Estimates for ideal, clean interfaces

With ML-predicted r2SCAN+rVV10, we obtain for cubic LaRu₂ (100) on cubic Cu₃NbS₄ (100) (remark: this method failed a lab check: work of separation) an interfacial work of separation of 2.34 J/m^2.
With ML-predicted r2SCAN+rVV10, we obtain for hexagonal Re (0001) on tetragonal HfO₂ (001) (remark: this method failed a lab check: work of separation) an interfacial work of separation of 1.39 J/m^2.
Calculations on I4/mmm La2BiO2(103) on P4/mmm FePt(101) with ML-predicted r2SCAN+rVV10 yield an interfacial work of separation of 1.61 J/m^2.
Calculations on I-42m V3S(110) on Pm-3n V3Si(100) with ML-predicted r2SCAN+rVV10 yield an interfacial work of separation of 3.9 J/m^2.
Calculations on P63/mmc Cr2AlC(10-10) on Pm-3m ThRh3(110) with ML-predicted r2SCAN+rVV10 yield an interfacial work of separation of 3.25 J/m^2.
With ML-predicted r2SCAN+rVV10, we obtain for α-Pa (110) on orthorhombic KCuO₂ (110) (remark: this method failed a lab check: work of separation) an interfacial work of separation of 7.29 J/m^2.
Calculations on fcc Co (110) on hexagonal CdSe (10-10) with ML-predicted r2SCAN+rVV10 (remark: this method failed a lab check: work of separation) yield an interfacial work of separation of 1.68 J/m^2.
With ML-predicted r2SCAN+rVV10, we obtain for La (111) in contact with LaScO₃ (100) (remark: this method failed a lab check: a work of adhesion's change between two substrates) an interfacial work of separation of 1.56 J/m^2.
With ML-predicted r2SCAN+rVV10, we obtain for Fm-3m Al(100) on Cmcm ZrSi(111) an interfacial work of separation of 2.16 J/m^2.
Calculations on bcc Cs (110) on cubic MgRh₂O₄ (110) with ML-predicted r2SCAN+rVV10 (remark: this method failed a lab check: work of separation) yield an interfacial work of separation of 1.8 J/m^2.
With ML-predicted r2SCAN+rVV10, we obtain for fcc Ac (110) on α2-Ti₃Al (20-21) an interfacial work of separation of 2.08 J/m^2.
Calculations on P63/mmc Nb2GaC(0001) on Cmce CoGe2(201) with ML-predicted r2SCAN+rVV10 yield an interfacial work of separation of 4.39 J/m^2.